Properties predicted by machine learning for real and hypothetical materials (not simulated directly):

ML-r2SCAN with HSE06's shift predicts that non-crystalline HfYOxNy (Hf:Y = 90:10, O:N = 68:32) (remark: a learned potential made the glass; this method failed a lab check) has an estimated Eg (Tauc) of 3.6 eV.
ML-r2SCAN with HSE06's shift gives non-crystalline Ga0.13Si0.62Te0.25 (remark: a learned potential made the glass; this method failed a lab check) an estimated Eg (Tauc) of 0.9 eV.